Estimates, from a fitted model

# ML-estimated atomic volume [Å³ per atom]; ML-estimated Debye characteristic temperature [K]
Ca3SbI3 36.8, 200
LaNi2Sn2 (I4/mmm) 20.3, 250
Mn2PtCN2 12.10, 360
Rb2LiGaAs2 26.9, 230
La5Ti2AgAs5N7 (Pnma, no. 62) 17.75, 350
Na2CoCCl5O 22.0, 210
Mn3In1.9Ga0.1As4 (P2_1/c, no. 14) 21.6, 240
Nb4.95Ta0.05Se4 18.76, 300
La2MgIr0.27Ti0.73O6 12.19, 460
NiH4C4N8 10.36, 410
KVBa2S7 26.6, 210
Sn3TaS5Cl2 24.2, 210
CsAs4BrO6 19.51, 220
Zn2GeAs4 22.1, 290
Tl2Ti5Sn7 (P2_12_12_1, no. 19) 21.2, 270
TeH8Sr4O2F4 14.23, 270
Ba5Ag12SnGe6S25 23.4, 210
Ca4Sb2I3 35.2, 200
Rb2TaAgSe4 32.6, 130
Hf3S 19.42, 230
Ti5MnH6Se6S2 (P2_1/c, no. 14) 15.05, 300
Ba2SmW2AsO12 14.30, 330
H4PbC5Se5N2 17.42, 170
Hg2C 18.77, 130
Rb0.9Cs2.1TlCl6 33.3, 130
KRbSr4ZnN4 22.5, 260
Ba13Yb 61.5, 110
MgNiMnO4 10.12, 590
ScCoAl 15.84, 440
Tb2Sc2Ru 24.3, 230
Cs3Ta11H9N3 14.61, 240
Y6Ti3MnAl6O24F2 11.27, 600